# Values estimated by a neural network for known or invented materials

[ML-r2SCAN] a-Ge–As–Te (48 at.% Ge, 10 at.% As and 42 at.% Te) (remark: a learned potential made the glass): static dielectric constant = 29.1